ML-r2SCAN meta-GGA gives ScNi9Zn2 (P4/mmm) an unscreened Drude plasma energy of 3.85 eV.
ML-r2SCAN meta-GGA gives Ba2YCu3O6F (Pmmm) a cohesive energy including spin-orbit coupling of 5.13 eV per atom.
ML-r2SCAN meta-GGA predicts that Pu<sub>4</sub>Te<sub>5</sub> (#87) has a net magnetic moment μ of 2.076 Bohr magnetons per atom.
ML-r2SCAN meta-GGA predicts that MgAgPb (#189) has a R at λ = 633 nm of 69.3 %.
ML-r2SCAN meta-GGA predicts that the (110) surface of Cu2HgCdS4 (Pmn21) (from the bulk band edges) has an electron affinity (EA) of 5.31 eV.
ML-r²SCAN+U predicts that Ag<sub>3</sub>Mn<sub>2</sub>O<sub>8</sub> (#166) has an ε<sub>2</sub> at 5 eV excluding the intraband (Drude) term of 4.44.
ML-r2SCAN meta-GGA gives Na<sub>2</sub>La<sub>7</sub>AgP<sub>3</sub>Pt<sub>6</sub> (#194) a Pugh's ductility index (B/G) of 2.77.
ML-r²SCAN+U predicts that K<sub>3</sub>V(PO<sub>4</sub>)<sub>2</sub> (#164) has an electron density-of-states effective mass of 5.8 m0.
ML-r2SCAN meta-GGA gives CeRh6 (P4/nbm) a volume-normalized absorption cross section of a small nanosphere in water (400–700 nm) of 10.1 μm²/μm³.
ML-r2SCAN meta-GGA predicts that ScGaFe<sub>3</sub> (#123) has a Drude plasma energy (maximum over directions) of 4.45 eV.
ML-r2SCAN meta-GGA gives Cu<sub>3</sub>Au<sub>2</sub> (#83) a Debye velocity of 1.85 km/s.
ML-r²SCAN+rVV10 gives CdInAgSnS<sub>4</sub> (#2) a lower limit of lattice thermal conductivity of 0.492 W m⁻¹ K⁻¹.
ML-r2SCAN meta-GGA predicts that GaPd<sub>2</sub>Ru<sub>7</sub>N (#160) has an E<sub>coh</sub> of 5.48 eV per atom.
ML-r2SCAN meta-GGA predicts that Ti3VW4C4N4 (P63mc) has a root mean square (RMS) electron velocity on the Fermi surface of 3.71 ×10⁵ m/s.
ML-r²SCAN+rVV10 and r²SCAN gives InAl4P5 (Imm2) a maximum k_t² of 0.00 %.
ML-r²SCAN+rVV10 predicts that YMgSc<sub>4</sub>Se<sub>8</sub> (#160) has a Fermi-level DOS including spin-orbit effects of 0.362 per eV per atom.